Estimated by a model fitted to DFT

wurtzite GaN [P63mc], Sr on Ga's site next to Y on Ga's site / ML-HSE06 (remark: shallow levels aren't counted) / charge-state transition level (0/-) referenced to the VBM: 0.71 eV